Estimated by a model fitted to DFT

[ML-estimated r2SCAN] orthorhombic NiSi, Be substituting Si and migrating via a Si vacancy: migration barrier = 1.18 eV
[ML-estimated HSE06] polar orthorhombic HfO2 (Pca21), beryllium substituting for hafnium next to an extra, interstitial hydrogen atom (remark: shallow levels aren't counted): ε(+2/+1) − E_V = 0.62 eV
[surrogate HSE06] bixbyite In2O3, B at a site normally held by In and the Zr-on-In substitution side by side: binding energy when E_F lies at the host's own trapped hole's level = -0.03 eV
[ML-estimated HSE06] cubic BN, nearest-neighbor pair of a Cl_N substitution and a C_B substitution (remark: shallow levels aren't counted): ε(0/-1) measured down from the conduction band edge = 0.45 eV
[ML-estimated HSE06] β-Ga2O3, nearest-neighbor pair of a Co_i interstitial and copper substituting for gallium (remark: shallow levels aren't counted): +2/+1 level, VBM-referenced = 0.74 eV
[estimated HSE06] HfZrO4 (Pc), Y-on-Zr substitution and a single Mn interstitial on neighbouring sites, an ordered alloy (remark: shallow levels aren't counted): ε(+3/+2) above the valence band maximum = 1.7 eV
[estimated HSE06] α-quartz SiO2, Sn at a Si site beside P in place of one O atom (remark: shallow levels aren't counted): transition level above valence band (+2/+1) = 1.52 eV
[ML-HSE06] tetragonal SrTiO3, Ga in place of one Sr atom next to La on the Sr site (remark: shallow levels aren't counted): location of ε(+2/0) above the valence band edge = 3.16 eV